LiInS2 (space group Pna21) | ML-r2SCAN+rVV10 | directionally averaged lattice thermal conductivity κ_l at room temperature for a monoisotopic composition (Peierls–Boltzmann equation, r2SCAN) 6.9 W/mK
BaMnAs2S6 (space group No. 15), at 300 K | ML-DFT (r2SCAN) | κ_lat without phonon-isotope scattering 0.82 W/mK
TiAl9Si3Ge3O32 (space group No. 2) | ML-DFT (r2SCAN) | directionally averaged lattice thermal conductivity κ_l at room temperature for a monoisotopic composition (Peierls–Boltzmann equation, r2SCAN) 14.7 W/mK
C8H5NOS2 (space group No. 33), temperature: 300 | ML-r2SCAN+rVV10 | directionally averaged lattice thermal conductivity κ_l at room temperature for a monoisotopic composition (Peierls–Boltzmann equation, r2SCAN) 1.54 W/mK
C10H18O2 (space group No. 4) | ML-DFT (r2SCAN) | directionally averaged lattice thermal conductivity κ_l at room temperature for a monoisotopic composition (Peierls–Boltzmann equation, r2SCAN) 1.57 W/mK
KZn2GaSe4 (space group I-42m) | ML-r2SCAN+rVV10 | directionally averaged lattice thermal conductivity κ_l at room temperature for a monoisotopic composition (Peierls–Boltzmann equation, r2SCAN) 2.60 W/mK
Rb2K2IrO4 (space group No. 12), at 300 K | ML-DFT (r2SCAN) | κ_lat without phonon-isotope scattering 1.45 W/mK
Mg2Ga2Sn3SeO14 (space group R-3m) | ML-DFT (r2SCAN) | directionally averaged lattice thermal conductivity κ_l at room temperature for a monoisotopic composition (Peierls–Boltzmann equation, r2SCAN) 10.1 W/mK
YB2Zn2GaW2O12 (space group I41/acd), temperature: 300 | ML-DFT (r2SCAN) | directionally averaged lattice thermal conductivity κ_l at room temperature for a monoisotopic composition (Peierls–Boltzmann equation, r2SCAN) 3.6 W/mK
SrMn3Zn4Se6S2 (space group No. 164), at 300 K | ML-DFT (r2SCAN) | κ_lat without phonon-isotope scattering 2.87 W/mK
ordered Mg0.75Hg0.25Se (space group No. 186) | ML-r2SCAN+rVV10 | directionally averaged lattice thermal conductivity κ_l at room temperature for a monoisotopic composition (Peierls–Boltzmann equation, r2SCAN) 2.58 W/mK
MgHfF6 (space group R-3), at 300 K | ML-DFT (r2SCAN) | κ_lat without phonon-isotope scattering 3.20 W/mK
Ba2CBi (space group No. 9), at 300 K | ML-DFT (r2SCAN) | κ_lat without phonon-isotope scattering 0.85 W/mK
CuPSe (space group No. 113), at 300 K | ML-DFT (r2SCAN) | κ_lat without phonon-isotope scattering 6.5 W/mK
GaKS3 (space group P-31m) | ML-r2SCAN+rVV10 | directionally averaged lattice thermal conductivity κ_l at room temperature for a monoisotopic composition (Peierls–Boltzmann equation, r2SCAN) 1.14 W/mK
Fe2CoNiF8 (space group No. 65), at 300 K | ML-r2SCAN+U | κ_lat without phonon-isotope scattering 8.5 W/mK
Zn4MnSe5 (space group No. 160), at 300 K | ML-DFT (r2SCAN) | κ_lat without phonon-isotope scattering 13.3 W/mK
GaScTeO6 (space group No. 163) | ML-DFT (r2SCAN) | directionally averaged lattice thermal conductivity κ_l at room temperature for a monoisotopic composition (Peierls–Boltzmann equation, r2SCAN) 10.5 W/mK
CsCaP (space group No. 129) | ML-DFT (r2SCAN) | directionally averaged lattice thermal conductivity κ_l at room temperature for a monoisotopic composition (Peierls–Boltzmann equation, r2SCAN) 1.82 W/mK
Sm2Bi4MoBr2O11 (space group No. 148), at 300 K | ML-DFT (r2SCAN) | κ_lat without phonon-isotope scattering 1.52 W/mK
ordered CdSe0.75S0.25 (space group No. 123), at 300 K | ML-r2SCAN+rVV10 | κ_lat without phonon-isotope scattering 2.19 W/mK
ZnIn2Te4 (space group No. 82) | ML-DFT (r2SCAN) | directionally averaged lattice thermal conductivity κ_l at room temperature for a monoisotopic composition (Peierls–Boltzmann equation, r2SCAN) 3.7 W/mK
BaScAs2P5 (space group No. 155), at 300 K | ML-r2SCAN+rVV10 | κ_lat without phonon-isotope scattering 2.64 W/mK
RbZnAs (space group No. 194) | ML-r2SCAN+rVV10 | directionally averaged lattice thermal conductivity κ_l at room temperature for a monoisotopic composition (Peierls–Boltzmann equation, r2SCAN) 4.0 W/mK